Estimated by a model fitted to DFT

Crystal & Method & Remark & Interfacial work of separation [J/m^2] \\
\hline
rhombohedral Bi(01$\bar{1}$2) grown on hexagonal ScB$_2$(10$\bar{1}$1) & estimated r2SCAN+rVV10 & - & 1.64 \\
tetragonal CuAl$_2$(101) grown on tetragonal Co$_2$B(101) & estimated r2SCAN+rVV10 & - & 3.81 \\
Pm-3n Mo3Si(100) on P6/mmm ScB2(10-11) & estimated r2SCAN+rVV10 & - & 3.42 \\
Hf(0001) on BaWO4(101) (scheelite structure) & estimated r2SCAN+rVV10 & this method failed a lab check: a work of adhesion's change between two substrates & 0.89 \\
orthorhombic InPO$_4$(011) grown on orthorhombic Sr$_2$Sn(100) & estimated r2SCAN+rVV10 & - & 1.85 \\
orthorhombic LaRh(010) grown on cubic KNiF$_3$(100) & estimated r2SCAN+rVV10 & this method failed a lab check: work of separation & 1.69 \\
bct In(110) grown on C49 ZrSi$_2$(021) & estimated r2SCAN+rVV10 & - & 1.36 \\
P63/mmc Hf(10-10) on Pm-3m Sr3SnO(100) & estimated r2SCAN+rVV10 & - & 2.17 \\
R-3m LiRhO2(0001) on P63/mmc Sc2O2S(0001) & estimated r2SCAN+rVV10 & - & 0.78 \\
Pnma Cr3C2(001) on Fd-3m ZrW2(110) & estimated r2SCAN+rVV10 & - & 5.02 \\
P42/mnm MoO2(101) on Fm-3m ThN(110) & estimated r2SCAN+rVV10 & - & 3.07 \\
hexagonal Dy(10$\bar{1}$0) grown on orthorhombic CaTi$_2$O$_4$(021) & estimated r2SCAN+rVV10 & - & 3.14 \\
cubic CsBr(110) grown on monoclinic BaBiO$_3$(10$\bar{1}$) & estimated r2SCAN+rVV10 & - & 0.57 \\
cubic BaZrO$_3$(110) grown on ReO3-type ScF$_3$(110) & estimated r2SCAN+rVV10 & - & 2.43 \\
hexagonal Co(10$\bar{1}$0) grown on 3C-Ag(110) & estimated r2SCAN+rVV10 & - & 2.93 \\
hexagonal WB$_2$(0001) grown on orthorhombic TiGe$_2$(010) & estimated r2SCAN+rVV10 & - & 4.17 \\